# Values estimated by a neural network for possibly hypothetical materials

Compound, Symmetry, Method, Direct absorption edge (α = 10 μm⁻¹) [eV]
monoclinic Pb5H4O2S3, P2_1/c, ML-r²SCAN+rVV10 shifted to the HSE06 gap, 2.66